Wherever a method is named below, the value is a machine-learned estimate of what it would give, not a calculation or measurement. Some random noise has been added.

If estimated r2SCAN is used for Ir(001) on pseudobrookite-type Ta3N5(011) with C at 0.75 monolayer coverage trapped beneath the film (remark: not checked against measurements), the resulting film-substrate work of separation (including relaxation, with the impurity remaining on the surface where it is more stable) is 1.6 J/m2.
Estimated r2SCAN+rVV10 | TiAl(101) in contact with Hf-ended orthorhombic perovskite-type SrHfO3(101) across an interface containing 1.2e15 B atoms per square centimetre (remark: this method failed a lab check: a work of adhesion's change between two substrates) | work of separation | about 1.6 J/m2
Density functional theory with estimated r2SCAN+rVV10 puts the interfacial work of separation (both surfaces relaxed, impurity retained by the one that binds it more strongly) for a layer of Ag(111) on a substrate of Ta3N5(110) (pseudobrookite structure) with N impurities at 3.6e14 cm⁻² sandwiched between them (remark: this method failed its lab check) at 1.04 J/m2.
Estimated r2SCAN puts the work of separation (relaxed, with the impurity staying on whichever surface gives the lower energy) for N-ended ε-Fe2N-type Ta2N(11-21) covered first with an amount of H equivalent to 2/3 ML and then with AgMg(110) (remark: not checked against measurements) at 1.0 J/m².
Note that the estimated r2SCAN relaxed interfacial work of separation for the Cr(110)/YOF(0001) (rhombohedral oxyfluoride structure) interface after the addition of Cl impurities at 1.2e15 cm⁻² (remark: not checked against measurements) is about 0.0 J/m².
[estimated r2SCAN] The relaxed separation work for the RuAl(110)-on-Mg-ended cubic perovskite-type KMgF3(001) interface carrying Cl at an areal density of 5.3 nm^-2 (remark: not checked against measurements) is 0.2 J/m2.
Using estimated r2SCAN, we find that the interfacial work of separation (both surfaces relaxed, impurity retained by the one that binds it more strongly) for the Rh(001)/SiC(10-10) (4H structure) boundary decorated with O at a coverage of 0.54 ML (remark: not checked against measurements) is about 2.0 J/m2.
We report the estimated r2SCAN+rVV10 relaxed work of separation for the Co(0001)-on-B-type pentoxide-type Ta2O5(100) interface carrying 12.5 atoms of B per square nanometre (remark: this method failed a lab check: a work of adhesion's change between two substrates) as 0.99 J/m².
Going by estimated r2SCAN+rVV10, the work of separation after relaxation for Ni(001) on X2 oxyorthosilicate-type Y2SiO5(-111) with 2.6e14 Zr atoms per square centimetre between them (remark: this method failed a lab check: a work of adhesion's change between two substrates) should be about 2.1 J/m2.
What does estimated r2SCAN+rVV10 give for the relaxed work of adhesion of Co(0001) bonded to corundum-type In2O3(01-12) with a sheet density of 6.3e14 Cl atoms per cm² in between (remark: this method failed a lab check: a work of adhesion's change between two substrates)? 0.48 J/m2.
Question: For the Ni(001)/polar orthorhombic hafnia-type ZrO2(100) interface after the addition of 11.7 atoms of N per square nanometre (remark: this method failed a lab check: a work of adhesion's change between two substrates), what is the work of adhesion (energy per area to part the interface into relaxed surfaces, leaving the impurity where the energy is lower) in estimated r2SCAN+rVV10? Answer: 0.5 J/m2.
The work of separation obtained with estimated r2SCAN for Cd(0001) bonded to HfC(001) (rock salt structure) with S impurities at 2.8e14 cm⁻² in between (remark: not checked against measurements) is 0.8 J/m².
